compound  space group  case  functional  remark  result
Sc2O3  R-3c  interstitial H  an ML model of the study of a defect (r2SCAN, against HSE06's band edges)  further charges may be stable  mid-gap defect formation energy in the most favourable chemical-potential limit 1.1 eV
Ta3Cr4Si  R-3m  (0001)-oriented surface  ML-r2SCAN meta-GGA  -  vacuum work function 4.5 eV
Rh2Zn  P-3m1  (0001)-oriented surface  ML-r2SCAN+rVV10  -  vacuum work function 4.9 eV
Sr3Al7Si16  P-43n  (210) surface  ML-r2SCAN meta-GGA  -  surface energy γ 0.9 J/m²